Calculated results with some random noise added

{"formula": "α-Al2O3", "case": "magnesium atom occupying an aluminum site next to interstitial hydrogen", "xc": "approximate HSE06", "binding energy (positive if they attract) (between neutral defects) [eV]": 6.13}
{"formula": "anatase TiO2", "case": "mobile interstitial K, q = +1", "xc": "approximate HSE06", "energy barrier for diffusion (excluding formation) (in all three dimensions) [eV]": 0.26}